Surrogate-model predictions (not first-principles results):

Calculations on melt-quenched amorphous Mg–As–S (17 at.% Mg, 38 at.% As and 45 at.% S) with ML-r2SCAN+rVV10 (remark: a learned potential made the glass) yield a ΔE$_{form}$ of -0.46 eV/atom. Calculations on Si on Ga's site in InGa3N4 [Cm] with ML-r2SCAN with HSE06 band edges (remark: further charges may be stable) yield a (0/+1) defect level above the top of the valence band of 2.14 eV. Calculations on the (100) PbTe$_{2}$ surface [Pa-3, #205] (from the bulk band edges) with ML-r²SCAN yield a valence band maximum below the vacuum level of 4.16 eV. Calculations on SbI3Br2Cl6 [P-3] with ML-r2SCAN+rVV10 yield an average electron effective mass of 1.57 m0. With ML-r²SCAN, we obtain for the (20-21) NbB$_{2}$ surface [P6$_{3}$/mmc, #194] an E$_{surf}$ of 2.42 J/m2. Calculations on Mn$_{3}$OAu$_{8}$ [Cc, #9] with ML-r2SCAN+U yield a predicted band gap of 0.00 eV. With ML-r2SCAN+rVV10, we obtain for Ti$_{3}$V$_{3}$Si$_{2}$Rh$_{8}$ [P1, #1] a predicted band gap of 0.00 eV. Calculations on Cu$_{2}$CaSnSb$_{2}$ [Pm, #6] with ML-r²SCAN yield a bulk resistivity at room temperature of 43.0 μΩ·cm. Calculations on the (30-1) VTiBa$_{3}$N$_{5}$ surface [P2$_{1}$, #4] with ML-r²SCAN yield an E$_{surf}$ of 0.86 J/m2. Calculations on tetragonal ZrO$_{2}$(001) covered by cubic CdS(110) with ML-r2SCAN+rVV10 with HSE06 band edges yield a valence band lineup (CdS measured from ZrO$_{2}$) of 2.04 eV. With ML-r2SCAN+U, we obtain for the (110) surface of KBa2SiO4F [I4/mcm] an E$_{surf}$ of 0.74 J/m2. Calculations on Na-doped Ru at 650 K with ML-r²SCAN yield a free energy of solute segregation to grain boundaries of -0.94 eV. Calculations on BiSb$_{2}$As [Cm, #8] with ML-r2SCAN+rVV10 yield a plasma frequency of 1.44 eV. Calculations on the (10-3) surface of Sr4MgAl2Zn5Sn [P21] with ML-r²SCAN yield an electron work function of 3.27 eV. Calculations on amorphous Y58Se30Ti12 oxynitride with 36% N with ML-r²SCAN (remark: a learned potential made the glass) yield an energy of formation per atom of -2.41 eV/atom. With ML-r2SCAN+rVV10, quasi-harmonic to first order, we obtain for ScAuS$_{2}$ [P3m1, #156] a r2SCAN-calculated average linear thermal expansivity at T = 300 K of 7.5 ppm/K.